Estimated by a model fitted to DFT

monoclinic HfO2, complex of interstitial O and an interstitial Be atom at nearest-neighbour separation
functional: ML-estimated HSE06
stabilization energy of the pair in Be_i(+2) + O_i(0) → Be_i–O_i(+2): 0.2 eV

wurtzite GaN in P63mc, nearest-neighbor pair of a Ga interstitial and Se replacing a N atom
functional: ML-predicted HSE06
complex binding energy for total charge +4: -1.31 eV

θ-Al2O3, nearest-neighbor pair of a Sr_Al substitution and a Sn_Al substitution
functional: ML-predicted HSE06
binding energy at E_F = the conduction band's bottom: -0.15 eV

4H-SiC in P63mc, Te on C's site next to W on Si's site
functional: estimated HSE06
association energy for Te_C(+2) + W_Si(+2) → Te_C–W_Si(+4): -1.37 eV

α-quartz SiO2, P_Si substitution paired with S in place of one O atom
functional: ML-HSE06
binding energy with pair and constituents neutral: 0.74 eV

diamond cubic Si in Fd-3m, nearest-neighbor pair of platinum in place of one silicon atom and a palladium atom occupying a silicon site
functional: ML-predicted HSE06
binding energy at E_F = the conduction band's bottom: 1.02 eV